We used a machine-learned model to estimate what the named method would give for every value below; these are not calculations or measurements. Some random noise has been added.

In surrogate HSE06, the pairwise binding energy associated with a complex of Fe on the Ge sublattice and Ti occupying one Ge site at nearest-neighbour separation in Ge (remark: all defects neutral) is 1.1 eV.
Surrogate HSE06 total association energy (energy released when the vacancy and all dopants come together, all species neutral) for a vacancy whose nearest neighbours include two Se and two Ga in Ge (Fd-3m): 5.3 eV.
Entry for Si containing a single Ta interstitial attached to the dopant-decorated vacancy Sb4V: surrogate HSE06 neutral-interstitial binding energy = 1.4 eV.
The surrogate HSE06 value of the defect-pair binding energy for a pair of adjacent defects in SiGe (F-43m) comprising an extra O atom between lattice sites and Li at an interstitial site (remark: all defects neutral) is about 1.10 eV.
The surrogate HSE06 number for the total complex binding energy (summed formation energies of the neutral constituents minus that of the neutral cluster) of a vacancy whose nearest neighbours include two In and two B in germanium is 2.1 eV.
Q: What is the surrogate HSE06 sequential binding energy (energy with which the preformed neutral cluster holds one further neutral interstitial) for the Zn interstitial attached to a monovacancy with one Zn substituted in its first shell in germanium? A: about 4.21 eV.
Evaluating the neutral binding energy (referenced to the two isolated neutral defects, positive if pairing is favoured) for the nearest-neighbour pair of N substituting for Si and an interstitial Cu atom in silicon with surrogate HSE06 gives 1.5 eV.
Using surrogate HSE06, we find that the neutral binding energy (referenced to the two isolated neutral defects, positive if pairing is favoured) for a complex of substitutional Li on the Si site and Sc at an interstitial site at nearest-neighbour separation in SiGe (F-43m) is 2.86 eV.
Entry for a single PBi3V defect in silicon (remark: all defects neutral): surrogate HSE06 cumulative binding energy = about 7.2 eV.
The predicted neutral-state binding energy for the first-neighbour pair formed by the Si vacancy and interstitial Au in SiGe, ordered as zinc blende (the real alloy is random), using surrogate HSE06, is 3.4 eV.
For the neutral-state binding energy for SiGe, ordered as zinc blende (the real alloy is random) containing vanadium on the Si sublattice and Ru occupying one Si site as nearest neighbours, the surrogate HSE06 value is 1.1 eV.
For a system consisting of B occupying one Ge site next to Ca occupying one Ge site in SiGe, the surrogate HSE06 neutral-pair binding energy is 0.59 eV.
